rhombohedral Sc$_6$WO$_{12}$ in R-3, rhombohedral, Ca atom occupying a Sc lattice site, defect formation energy minimized over growth conditions by ML-r2SCAN with HSE06 band edges (remark: further charges may be stable) -> E$_{form}$ (E$_F$ at midgap) 0.73 eV
Be3SeTe2 in Cc, Se vacancy, in the growth that favours it most by ML-r2SCAN with HSE06 band edges (remark: further charges may be stable) -> E$_{form}$ (E$_F$ at midgap) 3.20 eV
tetragonal MoMgAlO$_4$ in P4$_1$22, tetragonal, Zn atom occupying a Mg lattice site by an ML model of the study of a defect (r2SCAN, against HSE06's band edges) (remark: further charges may be stable) -> E$_{form}$ (mid-gap Fermi level, growth conditions favoring the defect) 0.14 eV
monoclinic Ba$_2$PN$_3$ in C2/c, monoclinic, native P interstitial, defect formation energy minimized over growth conditions by ML-r2SCAN with HSE06 band edges (remark: further charges may be stable) -> E$_{form}$ (E$_F$ at midgap) 5.03 eV